A fitted model's guesses:

When Hf2Mg5Sc5N12 in C2/m is calculated with ML-r2SCAN meta-GGA, the maximum ρλ over the transport axes is 37.8 ×10⁻¹⁶ Ω m².
When Sr2Pt4Ge3P in P-4m2 is calculated with ML-r2SCAN meta-GGA, the maximum ρλ over the transport axes is 66 ×10⁻¹⁶ Ω m².
When BaIr4Sb4 in I4/m is calculated with ML-r2SCAN meta-GGA, the maximum ρλ over the transport axes is 43.3 ×10⁻¹⁶ Ω m².
When InRhZn in Pnma is calculated with ML-r2SCAN meta-GGA, the maximum ρλ over the transport axes is 18.9 ×10⁻¹⁶ Ω m².
When GaIr6Cu in C2 is calculated with ML-r2SCAN meta-GGA, the maximum ρλ over the transport axes is 16.5 ×10⁻¹⁶ Ω m².
When LaPd6Si3 in P21/c is calculated with ML-r2SCAN meta-GGA, the maximum ρλ over the transport axes is 33.1 ×10⁻¹⁶ Ω m².
When Ca2Mg3Al12NiAg22 in Imm2 is calculated with ML-r2SCAN meta-GGA, the maximum ρλ over the transport axes is 22.4 ×10⁻¹⁶ Ω m².
We ran ML-r2SCAN+rVV10 on Sn2TaSe6 in C2/m and found that its maximum ρλ over the transport axes is 212 ×10⁻¹⁶ Ω m².
We ran ML-r2SCAN meta-GGA on Cd12Ga3Fe2BiPd6 in R3m and found that its maximum ρλ over the transport axes is 39.7 ×10⁻¹⁶ Ω m².
When Ca6AuTl5 in Cmmm is calculated with ML-r2SCAN meta-GGA, the maximum ρλ over the transport axes is 16.3 ×10⁻¹⁶ Ω m².
We ran ML-r2SCAN meta-GGA on Sc2Hf4In3N3 in C2/c and found that its maximum ρλ over the transport axes is 54 ×10⁻¹⁶ Ω m².
When YPd3Cu2 in P6/mmm is calculated with ML-r2SCAN meta-GGA, the maximum ρλ over the transport axes is 18.8 ×10⁻¹⁶ Ω m².
We ran ML-r2SCAN meta-GGA on LuZrMnB6 in Cm and found that its maximum ρλ over the transport axes is 47.1 ×10⁻¹⁶ Ω m².
When Ti3WIn2 in P4/mmm is calculated with ML-r2SCAN meta-GGA, the maximum ρλ over the transport axes is 76 ×10⁻¹⁶ Ω m².
When Zr6OsGa in I4/mmm is calculated with ML-r2SCAN meta-GGA, the maximum ρλ over the transport axes is 23.6 ×10⁻¹⁶ Ω m².
When TiIrGe in Pnma is calculated with ML-r2SCAN meta-GGA, the maximum ρλ over the transport axes is 22.9 ×10⁻¹⁶ Ω m².
We ran ML-r2SCAN meta-GGA on Rb3Mo6Pd2O21 in Cmmm and found that its maximum ρλ over the transport axes is 595 ×10⁻¹⁶ Ω m².
We ran ML-r2SCAN meta-GGA on La8ScAl2GaSn2 in I41md and found that its maximum ρλ over the transport axes is 50.0 ×10⁻¹⁶ Ω m².
When Mn3Ga in P63/mmc is calculated with ML-r2SCAN meta-GGA, the maximum ρλ over the transport axes is 21.8 ×10⁻¹⁶ Ω m².
When ScRhIn5 in P4/mmm is calculated with ML-r2SCAN meta-GGA, the maximum ρλ over the transport axes is 22.7 ×10⁻¹⁶ Ω m².
When Y11Ir4Zn9 in Cmmm is calculated with ML-r2SCAN meta-GGA, the maximum ρλ over the transport axes is 41.4 ×10⁻¹⁶ Ω m².
We ran ML-r2SCAN meta-GGA on Sn8Ti2O in C2/m and found that its maximum ρλ over the transport axes is 38.7 ×10⁻¹⁶ Ω m².
We ran ML-r2SCAN meta-GGA on FeCo2Ni2Pt5 in P4/mmm and found that its maximum ρλ over the transport axes is 10.7 ×10⁻¹⁶ Ω m².
We ran ML-r2SCAN meta-GGA on YZrSn4 in I422 and found that its maximum ρλ over the transport axes is 24.3 ×10⁻¹⁶ Ω m².
When La4Pd2Sn5 in C2/m is calculated with ML-r2SCAN meta-GGA, the maximum ρλ over the transport axes is 58 ×10⁻¹⁶ Ω m².
When La2Rh3Au4 in Fmmm is calculated with ML-r2SCAN meta-GGA, the maximum ρλ over the transport axes is 25.4 ×10⁻¹⁶ Ω m².
When La6Zn5Au in Immm is calculated with ML-r2SCAN meta-GGA, the maximum ρλ over the transport axes is 18.8 ×10⁻¹⁶ Ω m².
When PaV3Se3 in P21/m is calculated with ML-r2SCAN meta-GGA, the maximum ρλ over the transport axes is 165 ×10⁻¹⁶ Ω m².
When BaMg2Pd in Cmcm is calculated with ML-r2SCAN meta-GGA, the maximum ρλ over the transport axes is 27.4 ×10⁻¹⁶ Ω m².
When Hf3Fe8Al in R3m is calculated with ML-r2SCAN meta-GGA, the maximum ρλ over the transport axes is 24.2 ×10⁻¹⁶ Ω m².
When PFeTe6 in R-3 is calculated with ML-r2SCAN meta-GGA, the maximum ρλ over the transport axes is 54 ×10⁻¹⁶ Ω m².
When Co4IrPt3 in C2/m is calculated with ML-r2SCAN meta-GGA, the maximum ρλ over the transport axes is 12.3 ×10⁻¹⁶ Ω m².